Estimated by a model fitted to DFT

Task: estimate the estimated r²SCAN+rVV10 result for Fd$\bar{3}$m ZrW$_{2}$(110) on a P$\bar{3}$m1 Mg$_{3}$Nb$_{6}$O$_{11}$(11$\bar{2}$0) substrate (remark: this method failed a lab check: work of separation).
Answer: work of separation 3.06 J m-2

Q: What does estimated r²SCAN+rVV10 give for Cmmm Ta5B6(111) on P63/mmc Co(0001)?
A: The work of separation is 3.99 J m-2.

Task: estimate the estimated r²SCAN+rVV10 result for Cmcm Pd$_{3}$Te$_{2}$(010) on an Ibam SiS$_{2}$(010) substrate (remark: this method failed a lab check: work of separation).
Answer: work of separation 0.48 J m-2

Task: estimate the estimated r²SCAN+rVV10 result for I4/mmm Ba$_{2}$ZrS$_{4}$(001) on a Pm$\bar{3}$m RbCaF$_{3}$(100) substrate.
Answer: work of separation 0.6 J m-2